# Surrogate-model predictions (not first-principles results)

At the ML-r2SCAN+rVV10 level, the osmium oxypentafluoride(010) surface (Pna2$_1$) (from the bulk band edges) shows an ionization potential of 8.47 eV.
According to ML-r2SCAN, Ni$_2$Ga$_5$In$_2$Al$_2$Zr$_5$ (I-42d) has a formation energy of -0.59 eV/atom.
At the ML-r2SCAN with HSE06's shift level, amorphous Si35Ta26Ca21Al18 oxide (remark: a learned potential made the glass; this method failed a lab check) shows an estimated Tauc gap of 5.32 eV.
At the ML-r2SCAN with HSE06's shift level, non-crystalline SiLuON (25 at.% Si, 14.1 at.% Lu, 40.9 at.% O and 20.1 at.% N) (remark: a learned potential made the glass; this method failed a lab check) shows an estimated Tauc gap of 4.87 eV.